{"compound": "BaBe(PO4)F", "space_group": "P212121", "method": "ML-r²SCAN+U", "estimated energy band gap [eV]": 6.7}
{"compound": "amorphous SiO2/HfO2 with an oxide layer of 75% Yb and 25% Ga", "method": "ML-DFT-r2SCAN", "remark": "a learned potential made the glass; this method failed a lab check; the HfO2 is largely crystalline", "threshold-voltage change (ΔV_TH) [V]": -0.18}
{"compound": "Mg2Ge(110)/CaMg2Sb2(10-11) heterojunction", "method": "ML-r²SCAN+rVV10 with HSE06 band edges", "VBO (film relative to the substrate) [eV]": 0.4}
{"compound": "BaGeP2(101) slab", "space_group": "P41212", "system": "from the bulk band edges", "method": "ML-DFT-HSE06", "E_vac − E_VBM [eV]": 4.3}
{"compound": "MgAl2O4(110) with a Na(100) overlayer", "method": "ML-r²SCAN+rVV10", "remark": "this method failed a lab check", "work of interfacial separation [J/m2]": 0.8}
{"compound": "La10Nb23Ni12Sn", "space_group": "R3", "method": "ML-DFT-r2SCAN", "formation energy [eV atom⁻¹]": -0.1}
{"compound": "V3S(110) with a CoAl(110) overlayer", "method": "ML-r²SCAN+rVV10", "remark": "this method failed a lab check", "work of interfacial separation [J/m2]": 3.3}
{"compound": "amorphous Si0.69Ta0.31O1.411N0.496", "method": "ML-DFT-r2SCAN", "remark": "a learned potential made the glass", "formation energy per atom [eV atom⁻¹]": -2.3}